Surrogate-model predictions

formula	symmetry	system	functional	neutral complex dissociation energy [eV]
monoclinic ZrO2	P21/c	Cd-on-Zr substitution immediately neighbouring the Al-on-Zr substitution	ML-predicted HSE06	1.22